{"compound": "CuAu(101) on a Re-terminated ReB2(0001) substrate", "method": "ML-r2SCAN+rVV10", "remark": "this method failed a lab check", "W_sep [J/m^2]": 3.64}
{"compound": "Mo(110) on Al-ended V2AlC(0001) (211 MAX structure)", "method": "ML-r2SCAN+rVV10", "remark": "this method failed a lab check", "W_sep [J/m^2]": 4.54}
{"compound": "Au(001) on a Si-terminated Mo3Si(110) substrate", "method": "ML-r2SCAN+rVV10", "remark": "this method failed a lab check", "W_sep [J/m^2]": 2.76}
{"compound": "Mo(110) on an O-terminated PdCoO2(0001) substrate", "method": "ML-r2SCAN+rVV10", "remark": "this method failed a lab check", "W_sep [J/m^2]": 4.39}
{"compound": "Pb(111) on La2SiO5(100) (X1 oxyorthosilicate structure)", "method": "ML-r2SCAN+rVV10", "remark": "this method failed a lab check", "W_sep [J/m^2]": 0.58}
{"compound": "Ti(0001) on a Nb2O5(110) substrate", "method": "ML-r2SCAN+rVV10", "remark": "this method failed a lab check", "W_sep [J/m^2]": 3.93}
{"compound": "Pb(001) on Ti-ended CaTiO3(010) (orthorhombic perovskite structure)", "method": "ML-r2SCAN+rVV10", "remark": "this method failed a lab check", "W_sep [J/m^2]": 0.50}
{"compound": "In(101) on a BaSO4(100) substrate", "method": "ML-r2SCAN+rVV10", "remark": "this method failed a lab check", "W_sep [J/m^2]": 0.32}
{"compound": "Au(001) on TiO2-ended SrTiO3(001) (cubic perovskite structure)", "method": "ML-r2SCAN+rVV10", "remark": "this method failed a lab check", "W_sep [J/m^2]": 0.93}
{"compound": "Ni(001) on a C-terminated MoC(0001) substrate", "method": "ML-r2SCAN+rVV10", "remark": "this method failed a lab check", "W_sep [J/m^2]": 6.29}
{"compound": "Ni(001) on a HfSi2(111) substrate", "method": "ML-r2SCAN+rVV10", "remark": "this method failed a lab check", "W_sep [J/m^2]": 4.20}
{"compound": "Ru(0001) on a Ni2Si(210) substrate", "method": "ML-r2SCAN+rVV10", "remark": "this method failed a lab check", "W_sep [J/m^2]": 4.59}
{"compound": "AgMg(110) on a Mo-terminated Mo3Si(001) substrate", "method": "ML-r2SCAN+rVV10", "remark": "this method failed a lab check", "W_sep [J/m^2]": 2.51}
{"compound": "Ir(001) on MgGa2O4(001) (spinel structure)", "method": "ML-r2SCAN+rVV10", "remark": "this method failed a lab check", "W_sep [J/m^2]": 1.25}
{"compound": "Zr(0001) on a Nb2C(01−11) substrate", "method": "ML-r2SCAN+rVV10", "remark": "this method failed a lab check", "W_sep [J/m^2]": 4.02}
{"compound": "Ru(0001) on a NbB(111) substrate", "method": "ML-r2SCAN+rVV10", "remark": "this method failed a lab check", "W_sep [J/m^2]": 5.12}
{"compound": "CuZn(110) on a N-terminated Ta2N(−12−11) substrate", "method": "ML-r2SCAN+rVV10", "remark": "this method failed a lab check", "W_sep [J/m^2]": 2.65}
{"compound": "Fe(110) on a ZnO(10−10) substrate", "method": "ML-r2SCAN+rVV10", "remark": "this method failed a lab check", "W_sep [J/m^2]": 2.16}
{"compound": "In(101) on Ta3N5(110) (pseudobrookite structure)", "method": "ML-r2SCAN+rVV10", "remark": "this method failed a lab check", "W_sep [J/m^2]": 0.85}
{"compound": "Ni(111) on a Ta3N5(110) substrate", "method": "ML-r2SCAN+rVV10", "remark": "this method failed a lab check", "W_sep [J/m^2]": 2.16}
{"compound": "Na(110) on Y2SiO5(001) (X2 oxyorthosilicate structure)", "method": "ML-r2SCAN+rVV10", "remark": "this method failed a lab check", "W_sep [J/m^2]": 0.71}
{"compound": "Pd(111) on a Sr-terminated SrSnO3(010) substrate", "method": "ML-r2SCAN+rVV10", "remark": "this method failed a lab check", "W_sep [J/m^2]": 1.05}
{"compound": "Ir(111) on a MoN(10−10) substrate", "method": "ML-r2SCAN+rVV10", "remark": "this method failed a lab check", "W_sep [J/m^2]": 3.26}
{"compound": "Nb(110) on Ti-ended Ti3SiC2(0001) (312 MAX structure)", "method": "ML-r2SCAN+rVV10", "remark": "this method failed a lab check", "W_sep [J/m^2]": 4.49}